{"compound": "SrV13Ag18", "space_group": "P-1, triclinic", "method": "ML-r²SCAN+U", "Js [T]": 0.00}
{"compound": "Sc3Rh2Mg", "space_group": "P4/mmm, tetragonal", "method": "ML-DFT (r2SCAN)", "optical absorption per unit volume of a small spherical particle in water between 700 and 1350 nm [μm²/μm³]": 6.6}